These calculated values have been blurred a little, so none is exact

{"formula": "monoclinic HfO₂", "sg": "#14", "case": "defect pair of a F interstitial and a H interstitial", "xc": "approximate hybrid DFT (HSE06)", "remark": "F_i–H_i can rearrange into a lower defect; F_i can rearrange into a lower defect", "Eb for (Fᵢ-Hᵢ)⁻² from Fᵢ⁻¹ + Hᵢ⁻¹ (> 0 is attractive) [eV]": 0.22}
{"formula": "4H-SiC", "sg": "#186", "case": "defect pair of B incorporated on the C sublattice and N incorporated on the C sublattice", "xc": "approximate hybrid DFT (HSE06)", "Eb for (B_C-N_C)⁰ from B_C⁻¹ + N_C⁺¹ (> 0 is attractive) [eV]": 0.8}
{"formula": "bixbyite In₂O₃", "sg": "#206", "case": "defect pair of Mo incorporated on the In sublattice and N incorporated on the O sublattice", "xc": "approximate hybrid DFT (HSE06)", "E_CBM - E(+1/+2) [eV]": 0.84}
{"formula": "wurtzite GaN", "case": "defect pair of Be incorporated on the Ga sublattice and O incorporated on the N sublattice", "xc": "approximate hybrid DFT (HSE06)", "Eb for neutral defects (> 0 is attractive) [eV]": 4.02}